Estimates, from a fitted model

H<sub>5</sub>C<sub>6</sub>OClF (Pbca, no. 61) has an ML-estimated atomic volume Ω that is 11.30 Å³. Y<sub>2</sub>ZnS<sub>4</sub> (Fd-3m, no. 227) has an ML-estimated band gap that is 2.50 electronvolts. CeLa<sub>4</sub>P<sub>12</sub> has an ML-estimated high-frequency dielectric constant that is 12.4. KCoBr<sub>3</sub> has an ML-estimated thermal conductivity that is 1.1 W/m·K.